Neural-network predictions for possibly hypothetical materials (not simulated directly)

formula	method	remark	density [g/cm^3]
Y0.59Ti0.41O1.71 glass	ML-r²SCAN+rVV10	a learned potential made the glass	4.74
amorphous N74Al26 oxynitride with 46% N	ML-r²SCAN+rVV10	a learned potential made the glass	3.12
silicon hafnium oxynitride glass (Hf/(Si+Hf) = 0.16, N/(N+O) = 0.27)	ML-r²SCAN+rVV10	a learned potential made the glass	3.58
Y0.89Nb0.11O1.61 glass	ML-r²SCAN+rVV10	a learned potential made the glass	5.15
Ni0.67B0.26Co0.07 glass	ML-DFT-r2SCAN	a learned potential made the glass	8.26
zirconium hafnium oxynitride glass (Hf/(Zr+Hf) = 0.35, N/(N+O) = 0.27)	ML-r²SCAN+rVV10	a learned potential made the glass	7.08
Y0.87La0.13Ox glass	ML-r²SCAN+rVV10	a learned potential made the glass	5.24
Te0.67La0.26Al0.07O1.84 glass	ML-r²SCAN+rVV10	a learned potential made the glass	5.50
Se0.59Sb0.32Ag0.09 glass	ML-r²SCAN+rVV10	a learned potential made the glass	5.49
Te0.73B0.2Hf0.07O1.9 glass	ML-r²SCAN+rVV10	a learned potential made the glass	5.37
Se-Si glass (30 at.% Si, balance Se)	ML-r²SCAN+rVV10	a learned potential made the glass	3.32
aluminum magnesium oxynitride glass (Mg/(Al+Mg) = 0.06, N/(N+O) = 0.2)	ML-r²SCAN+rVV10	a learned potential made the glass	3.10